# Predictions of a model fitted to DFT (not calculations)

With ML-r²SCAN, we obtain for LiMgNi4Sc3Y3 [Cm, no. 8] a LSPR quality factor −ε′/ε″ (λ = 633 nm) of 0.13.

With ML-r²SCAN, we obtain for HfSb3Y2 [I23, no. 197] an interband contribution to ε2 at 1.25 eV of 11.3.

Calculations on In on Sn's site in SnB4O7 [Pmn21] (in the growth that favours it most) with ML-r2SCAN with HSE06 band edges (remark: further charges may be stable) yield an E_form at the VBM (q = 0) of 1.12 eV.

With ML-r²SCAN, we obtain for Co4Fe5Sr2Ta9 [I4mm, no. 107] an interband contribution to ε2 at 0.5 eV of 58.

With ML-r²SCAN, we obtain for C2H6N6O2 [Cc, no. 9] a stiffness matrix element C12 of 15 GPa.

With ML-r2SCAN+rVV10, we obtain for Ag2MgSSe3Si [Cm, no. 8] a longitudinal speed of sound of 4.06 km/s.

With ML-r²SCAN, we obtain for Al2B6O19Pb6 [P1, no. 1] a r2SCAN band gap before spin-orbit correction of 2.86 eV.

Calculations on Hf4S8Tl [R-3m, no. 166] with ML-r2SCAN+rVV10 yield an electronic density of states at the Fermi level N(EF) of 0.301 per eV per atom.

Calculations on Ca3Be2PN5 [P-3m1] with ML-r²SCAN yield a zero-point vibrational energy of 87 meV atom⁻¹.

Calculations on Pd5CuIn2 [Pbam] with ML-r²SCAN yield a lowest Drude plasma frequency of 4.28 eV.

Calculations on PuTa2Ni3 [P4/mmm] with ML-r²SCAN yield an energy of the lowest non-ferromagnetic order relative to the ferromagnetic state of -16 meV per magnetic atom.

With ML-r2SCAN+U, we obtain for CaFe3O12V4 [P1, no. 1] a Debye temperature of 680 K.

Calculations on interstitial O in MgO [Pbcm] (in the growth that favours it most) with ML-r2SCAN+rVV10 with HSE06 band edges (remark: further charges may be stable) yield an E_form at the VBM (q = +2) of 2.61 eV.

With ML-r²SCAN, we obtain for Hf2Ti2C3N [R3m] an interband contribution to ε2 at 0.75 eV of 14.0.

Calculations on C10H9BrFNO2 [P21, no. 4] with ML-r2SCAN+rVV10 shifted to the HSE06 gap yield an index of refraction n for 589 nm light of 1.77.

Calculations on As16La3Sc3Y10 [P4/mbm, no. 127] with ML-r²SCAN yield a maximum ρλ over the transport axes of 186 ×10⁻¹⁶ Ω m².